{"compound": "Mo₁₅As₁₉", "space_group": "P6₃/m", "method": "ML-r2SCAN", "formation energy per atom [eV atom⁻¹]": -0.28}
{"compound": "La₃NiGa₃Si₂", "space_group": "P6̄2m", "method": "ML-r2SCAN", "formation energy per atom [eV atom⁻¹]": -0.65}